Approximate values from a learned model:

We ran ML-r²SCAN+rVV10 shifted to the HSE06 gap on scandium sesquitelluride [P2_1/m] and found that its estimated energy difference ΔE (absorption onset minus band gap) is 0.45 eV.
We ran ML-r²SCAN shifted to the HSE06 gap on Nb3Sb(AsO4)6 [R3] and found that its estimated energy difference ΔE (absorption onset minus band gap) is 0.07 eV.
When As8H16KNO [P-1] is calculated with ML-r²SCAN+rVV10 shifted to the HSE06 gap, the estimated energy difference ΔE (absorption onset minus band gap) is 0.11 eV.
We ran ML-r²SCAN+U shifted to the HSE06 gap on Na2LiSbCl6 [R3] and found that its estimated energy difference ΔE (absorption onset minus band gap) is 0.06 eV.
We ran ML-r²SCAN+rVV10 shifted to the HSE06 gap on Tl2K3Br5 [C2/m] and found that its estimated energy difference ΔE (absorption onset minus band gap) is 0.09 eV.
We ran ML-r²SCAN+U shifted to the HSE06 gap on Zn7Ni8CrO16 [C2/m] and found that its estimated energy difference ΔE (absorption onset minus band gap) is 0.79 eV.
We ran ML-r²SCAN shifted to the HSE06 gap on Sr8Ga8O19 [Cm] and found that its estimated energy difference ΔE (absorption onset minus band gap) is 0.16 eV.
We ran ML-r²SCAN+rVV10 shifted to the HSE06 gap on Ga3SbSe3 [R3m] and found that its estimated energy difference ΔE (absorption onset minus band gap) is 0.27 eV.
When SnGe2F8 [C2/m] is calculated with ML-r²SCAN+rVV10 shifted to the HSE06 gap, the estimated energy difference ΔE (absorption onset minus band gap) is 0.19 eV.
When HfZrSb2RuPt [C2/m] is calculated with ML-r²SCAN shifted to the HSE06 gap, the estimated energy difference ΔE (absorption onset minus band gap) is 0.46 eV.
We ran ML-r²SCAN+rVV10 shifted to the HSE06 gap on Bi2MnSnS6 [Pc] and found that its estimated energy difference ΔE (absorption onset minus band gap) is 0.27 eV.
When SrCu2MoTe4 [I222] is calculated with ML-r²SCAN shifted to the HSE06 gap, the estimated energy difference ΔE (absorption onset minus band gap) is 0.24 eV.
We ran ML-r²SCAN shifted to the HSE06 gap on tantalum oxide nitride [I4_1md] and found that its estimated energy difference ΔE (absorption onset minus band gap) is 0.40 eV.
We ran ML-r²SCAN shifted to the HSE06 gap on strontium thioaluminate [R-3m] and found that its estimated energy difference ΔE (absorption onset minus band gap) is 1.05 eV.
We ran ML-r²SCAN+rVV10 shifted to the HSE06 gap on O7H4Cu2Se6 [P-1] and found that its estimated energy difference ΔE (absorption onset minus band gap) is 0.06 eV.
We ran ML-r²SCAN shifted to the HSE06 gap on CrPSe [Pca2_1] and found that its estimated energy difference ΔE (absorption onset minus band gap) is 0.43 eV.
We ran ML-r²SCAN shifted to the HSE06 gap on indium orthophosphate [Pnma] and found that its estimated energy difference ΔE (absorption onset minus band gap) is 1.00 eV.
When PbCdZnCl6 [P-31c] is calculated with ML-r²SCAN+U+rVV10 shifted to the HSE06 gap, the estimated energy difference ΔE (absorption onset minus band gap) is 0.19 eV.
When RaInMnSnO6 [P1] is calculated with ML-r²SCAN+U shifted to the HSE06 gap, the estimated energy difference ΔE (absorption onset minus band gap) is 0.28 eV.
When FeIn2Ga2O6N [P6_3mc] is calculated with ML-r²SCAN+U shifted to the HSE06 gap, the estimated energy difference ΔE (absorption onset minus band gap) is 0.21 eV.
We ran ML-r²SCAN shifted to the HSE06 gap on Sr2ScVO6 [Fm-3m] and found that its estimated energy difference ΔE (absorption onset minus band gap) is 0.25 eV.
We ran ML-r²SCAN shifted to the HSE06 gap on FrLiCoS2 [I-4m2] and found that its estimated energy difference ΔE (absorption onset minus band gap) is 0.21 eV.
We ran ML-r²SCAN shifted to the HSE06 gap on Ag2BiGaS4 [Pmn2_1] and found that its estimated energy difference ΔE (absorption onset minus band gap) is 0.30 eV.
We ran ML-r²SCAN+U shifted to the HSE06 gap on La3Ti3O8Te2 [P21/m] and found that its estimated energy difference ΔE (absorption onset minus band gap) is 0.28 eV.
We ran ML-r²SCAN shifted to the HSE06 gap on Nd6Be3Al4Ge3O24 [C2] (remark: 4f levels left out) and found that its estimated energy difference ΔE (absorption onset minus band gap) is 0.27 eV.
When Rb7B3Se8 [P-1] is calculated with ML-r²SCAN+rVV10 shifted to the HSE06 gap, the estimated energy difference ΔE (absorption onset minus band gap) is 0.20 eV.
We ran ML-r²SCAN+U shifted to the HSE06 gap on Na4FeSbO6 [C2] and found that its estimated energy difference ΔE (absorption onset minus band gap) is 0.13 eV.
We ran ML-r²SCAN+rVV10 shifted to the HSE06 gap on K4Sc3Ti2SbS12 [C2/m] and found that its estimated energy difference ΔE (absorption onset minus band gap) is 0.17 eV.
When SrZr3O4F6 [Fm-3m] is calculated with ML-r²SCAN shifted to the HSE06 gap, the estimated energy difference ΔE (absorption onset minus band gap) is 0.20 eV.
We ran ML-r²SCAN+rVV10 shifted to the HSE06 gap on Ba8Pr3ScIn4Te20 [P2_12_12_1] (remark: 4f levels left out) and found that its estimated energy difference ΔE (absorption onset minus band gap) is 0.19 eV.
We ran ML-r²SCAN+U shifted to the HSE06 gap on Ca3YMn3F3(BiF3)4 [Pm] and found that its estimated energy difference ΔE (absorption onset minus band gap) is 0.52 eV.
When RbTbZnS3 [Cmcm] is calculated with ML-r²SCAN+rVV10 shifted to the HSE06 gap (remark: 4f levels left out), the estimated energy difference ΔE (absorption onset minus band gap) is 0.18 eV.